Estimates, from a fitted model

compound | ML-estimated c-axis length [Å]
LuCd2As2 (No. 164) is 7.4
LaSi2Sb2 (P-3m1) is 9.5
Cr2Sn3S2.97Te0.03 (No. 146) is 14.0
TmZnSi (No. 191) is 5.5
Na10N3Br (No. 187) is 8.6
Cs2Be2PbF8 (No. 166) is 19.2
In3Ta0.3Nb0.7 (No. 139) is 10.3
KPt4B3 (P4/nmm) is 5.1
Cl2In (No. 141) is 16.3
Sr3Yb2TeO5 (No. 123) is 13.0
Cr2AgInO8 (I-4) is 9.9
NdFeSbO (P4/nmm) is 8.6
NaGaS2O6 (I-42d) is 9.8
CaLaAlS4 (No. 139) is 10.0
SrFeCuAs2 (No. 139) is 11.8
BaCaPd (No. 194) is 10.5